Learned estimates of DFT results for known or invented materials (not simulated directly).

Task: estimate the ML-RPBE result for a (11-20)-oriented Al2C3N6 surface (space group R-3c, no. 167).
Answer: adsorption energy of CO by RPBE -0.17 eV

Q: What does an ML model of the study of adsorption in HSE06+D4 (starting from r2SCAN's structures) give for a (001)-oriented Au2AgRb12O12 surface (space group I-42d, no. 122)?
A: The adsorption energy of CO by HSE06+D4 is -1.22 eV.

Q: What does ML-RPBE give for a (201)-oriented Pd13Ni3Sb16 surface (space group P2/m, no. 10)?
A: The adsorption energy of H by RPBE is 0.11 eV.

Task: estimate the ML-BEEF-vdW, on RPBE's structures result for a (111)-oriented Ag4Mg2LaCa surface (space group P2/m, no. 10).
Answer: adsorption energy of O by BEEF-vdW -2.24 eV

Task: estimate the ML-RPBE result for the (101) surface of Ba3HgTe4 (space group I-42m).
Answer: adsorption energy of N by RPBE 1.88 eV

Q: What does ML-RPBE give for a (010)-oriented ZnV2Si3 surface (space group P1, no. 1)?
A: The adsorption energy of N by RPBE is -0.87 eV.

Task: estimate the ML-RPBE result for a (210)-oriented Al2AsS surface (space group P4/mmm, no. 123).
Answer: adsorption energy of H by RPBE -0.13 eV

Task: estimate the ML-r2SCAN meta-GGA result for a (0001)-oriented Ge3C3Sb2 surface (space group P-3m1, no. 164).
Answer: adsorption energy of OH by r2SCAN 0.99 eV

Task: estimate the ML-r2SCAN meta-GGA result for the (211) surface of ScPd3S4 (space group Pm-3n).
Answer: adsorption energy of O by r2SCAN 0.55 eV

Q: What does an ML model of the study of adsorption in HSE06+D4 (starting from r2SCAN's structures) give for a (101)-oriented Bi2Cu8Sb surface (space group C2/m, no. 12)?
A: The adsorption energy of H by HSE06+D4 is -0.19 eV.

Q: What does ML-r2SCAN meta-GGA give for a (210)-oriented V2Nb4Ge3C3 surface (space group Pm-3n, no. 223)?
A: The adsorption energy of HCOO by r2SCAN is -2.80 eV.

Q: What does ML-RPBE give for the (0001) surface of YPaC2 (space group R-3m)?
A: The adsorption energy of N by RPBE is -1.25 eV.

Q: What does ML-BEEF-vdW, on RPBE's structures give for a (211)-oriented PdFeZr2 surface (space group P4/mmm, no. 123)?
A: The adsorption energy of S by BEEF-vdW is -3.30 eV.

Task: estimate the ML-BEEF-vdW, on RPBE's structures result for a (110)-oriented Ga5Co4Mn surface (space group P4/mmm, no. 123).
Answer: adsorption energy of O by BEEF-vdW -0.21 eV

Task: estimate the ML model of the study of adsorption in HSE06 (starting from r2SCAN+rVV10's structures) result for a (100)-oriented Sc2SbSe surface (space group Pnma, no. 62).
Answer: adsorption energy of O by HSE06 -2.42 eV

Q: What does ML-r2SCAN meta-GGA give for the (011) surface of Y6Ni2Hg (space group Immm)?
A: The adsorption energy of H by r2SCAN is -1.17 eV.

Q: What does ML-r2SCAN meta-GGA give for a (111)-oriented Pd9Mn2Sb surface (space group P4/mmm, no. 123)?
A: The adsorption energy of NH3 by r2SCAN is -0.92 eV.

Task: estimate the ML model of the study of adsorption in HSE06 (starting from r2SCAN's structures) result for the (001) surface of Zr2CoRhAs2 (space group Pm).
Answer: adsorption energy of O by HSE06 -1.06 eV

Task: estimate the ML-RPBE result for a (131)-oriented Zn4DyGe surface (space group Cmmm, no. 65).
Answer: adsorption energy of H by RPBE -0.07 eV

Q: What does an ML model of the study of adsorption in HSE06+D4 (starting from r2SCAN's structures) give for a (130)-oriented Ga7InTi4 surface (space group Cmm2, no. 35)?
A: The adsorption energy of H by HSE06+D4 is -0.67 eV.

Task: estimate the ML model of the study of adsorption in HSE06+D4 (starting from r2SCAN+rVV10's structures) result for a (1-10)-oriented MoTa2Ti3 surface (space group P-1, no. 2).
Answer: adsorption energy of S by HSE06+D4 -3.79 eV

Q: What does ML-r2SCAN meta-GGA give for the (10-11) surface of K3Tc2 (space group R-3)?
A: The adsorption energy of CO by r2SCAN is -1.35 eV.

Q: What does ML-r2SCAN meta-GGA give for a (010)-oriented SnHgNa2 surface (space group Cmcm, no. 63)?
A: The adsorption energy of H by r2SCAN is 0.41 eV.

Task: estimate the ML-RPBE result for a (100)-oriented Ga2Sc5Ge2 surface (space group Cmce, no. 64).
Answer: adsorption energy of C by RPBE 2.17 eV

Task: estimate the ML-RPBE result for a (10-14)-oriented Ru3FeMg6 surface (space group R32, no. 155).
Answer: adsorption energy of O by RPBE -1.38 eV

Q: What does ML-r2SCAN meta-GGA give for a (10-10)-oriented Al2CaP2 surface (space group P63/mmc, no. 194)?
A: The adsorption energy of H by r2SCAN is -0.41 eV.

Task: estimate the ML-RPBE result for a (01-13)-oriented Sn2AgCo surface (space group P-3m1, no. 164).
Answer: adsorption energy of CO by RPBE -1.38 eV

Task: estimate the ML-RPBE result for a (110)-oriented ZnAu5Mg6 surface (space group Immm, no. 71).
Answer: adsorption energy of OOH by RPBE 2.75 eV

Q: What does ML-BEEF-vdW, on RPBE's structures give for a (110)-oriented Pt2Se3 surface (space group C2/m, no. 12)?
A: The adsorption energy of H by BEEF-vdW is 0.10 eV.

Q: What does ML-r2SCAN meta-GGA give for a (100)-oriented Fe4CuO7 surface (space group C2/c, no. 15)?
A: The adsorption energy of H by r2SCAN is -1.21 eV.

Task: estimate the ML-RPBE result for the (001) surface of TiPt5Au (space group P4/mmm).
Answer: adsorption energy of CO by RPBE -1.04 eV

Q: What does ML-RPBE give for a (101)-oriented NiWB surface (space group Pnma, no. 62)?
A: The adsorption energy of H by RPBE is -0.75 eV.